Estimated by a model fitted to DFT

We ran ML-r2SCAN+rVV10 on hexagonal Ho (0001) on Cu3Au-type VIr₃ (111) and found that its ideal work of separation is 4.35 J/m^2.
When cubic Cu₃VS₄ (100) on orthorhombic Rb₂PtS₂ (001) is calculated with ML-r2SCAN+rVV10, the ideal work of separation is 1.07 J/m^2.
When I4/mmm TaNi2(001) on P4/mbm Mo3B2(100) is calculated with ML-r2SCAN+rVV10, the ideal work of separation is 5.43 J/m^2.
We ran ML-r2SCAN+rVV10 on rhombohedral BaGeF₆ (101̄0) on tetragonal AgYTe₂ (001) and found that its ideal work of separation is 0.62 J/m^2.
We ran ML-r2SCAN+rVV10 on cubic TbHg (110) on FeB-type TiB (001) and found that its ideal work of separation is 2.98 J/m^2.
We ran ML-r2SCAN+rVV10 on tetragonal Hf₂Si (101) on layered perovskite Ca₃Ti₂O₇ (110) (remark: this method failed a lab check: work of separation) and found that its ideal work of separation is 1.71 J/m^2.
When cubic Yb (100) on cubic MgAl₂O₄ (100) is calculated with ML-r2SCAN+rVV10 (remark: this method failed a lab check: work of separation), the ideal work of separation is 2.04 J/m^2.
When Fm-3m PtIn2(111) on C2/c ZrMo2O8(20-1) is calculated with ML-r2SCAN+rVV10 (remark: this method failed a lab check: work of separation), the ideal work of separation is 0.71 J/m^2.
When Pm-3m ScF3(110) on P-4m2 Si3Ge(110) [diamond structure (100)] is calculated with ML-r2SCAN+rVV10, the ideal work of separation is 0.82 J/m^2.
When bct In (110) on HfO₂ (010) [Pbca] is calculated with ML-r2SCAN+rVV10 (remark: this method failed a lab check: work of separation), the ideal work of separation is 0.76 J/m^2.
We ran ML-r2SCAN+rVV10 on cubic VH₂ (110) on monoclinic LaNbO₄ (110) (remark: this method failed a lab check: work of separation) and found that its ideal work of separation is 1.14 J/m^2.
When P4/mmm MnPd(110) on Cmce Ga(001) is calculated with ML-r2SCAN+rVV10, the ideal work of separation is 2.65 J/m^2.
When I4/mcm Hf2Ge(101) on Pmmn RuB2(110) is calculated with ML-r2SCAN+rVV10, the ideal work of separation is 3.53 J/m^2.
When cubic TiRu (111) on monoclinic HfTe₃ (001) is calculated with ML-r2SCAN+rVV10, the ideal work of separation is 2.37 J/m^2.
We ran ML-r2SCAN+rVV10 on orthorhombic Hf₃AlN (001) on CsCl-type ErMg (100) and found that its ideal work of separation is 2.55 J/m^2.
We ran ML-r2SCAN+rVV10 on Fm-3m Rh2P(111) on Pm-3m MgAg(111) and found that its ideal work of separation is 2.46 J/m^2.
We ran ML-r2SCAN+rVV10 on orthorhombic RuB₂ (001) on C49 ZrSi₂ (001) and found that its ideal work of separation is 3.62 J/m^2.
When cubic Ge (111) on trigonal AgScSe₂ (101̄0) is calculated with ML-r2SCAN+rVV10, the ideal work of separation is 1.51 J/m^2.
When triclinic Bi₄O₇ (100) on trigonal Pr₂O₃ (011̄1) is calculated with ML-r2SCAN+rVV10, the ideal work of separation is 2.14 J/m^2.
We ran ML-r2SCAN+rVV10 on cubic LaMg₂ (111) on rhombohedral MgAl₂Se₄ (0001) (remark: this method failed a lab check: work of separation) and found that its ideal work of separation is 0.46 J/m^2.
We ran ML-r2SCAN+rVV10 on α-Ga (111) on orthorhombic YGe₃ (001) and found that its ideal work of separation is 1.59 J/m^2.
When tetragonal Cu₂CdSiTe₄ (001) on tetragonal Cu₂ZnSiTe₄ (001) is calculated with ML-r2SCAN+rVV10, the ideal work of separation is 0.63 J/m^2.
When P-6m2 ZrTe(10-10) on Pnma LaScO3(001) is calculated with ML-r2SCAN+rVV10 (remark: this method failed a lab check: work of separation), the ideal work of separation is 0.47 J/m^2.
We ran ML-r2SCAN+rVV10 on hexagonal HfB₂ (112̄0) on 413 MAX phase AlTi₄N₃ (0001) and found that its ideal work of separation is 4.83 J/m^2.
We ran ML-r2SCAN+rVV10 on monoclinic Cu₆Sn₅ (110) on cubic MgAg (100) and found that its ideal work of separation is 1.99 J/m^2.
When R-3m RbLuS2(0001) on P4/nmm BiOBr(001) is calculated with ML-r2SCAN+rVV10, the ideal work of separation is 0.31 J/m^2.
When tetragonal V₃B₂ (100) on tetragonal Cu₂ZnGeS₄ (001) is calculated with ML-r2SCAN+rVV10 (remark: this method failed a lab check: work of separation), the ideal work of separation is 3.06 J/m^2.
We ran ML-r2SCAN+rVV10 on cubic SrMg (110) on cubic LaCd (100) and found that its ideal work of separation is 1.27 J/m^2.
When the Ag (001)/RuO₂ (101) interface is calculated with ML-r2SCAN+rVV10 (remark: this method has passed no lab check, and failed one on pairs that react), the ideal work of separation is 1.4 J/m^2.
When tetragonal YSi₂ (001) on B1 NdS (100) is calculated with ML-r2SCAN+rVV10, the ideal work of separation is 1.44 J/m^2.
When the Pd (111)/ZnGa₂O₄ (001) interface is calculated with ML-r2SCAN+rVV10 (remark: this method failed a lab check: a work of adhesion's change between two substrates), the ideal work of separation is 1.4 J/m^2.
When trigonal Co₂AlSi₂ (0001) on D03 Fe₃Si (100) is calculated with ML-r2SCAN+rVV10, the ideal work of separation is 4.08 J/m^2.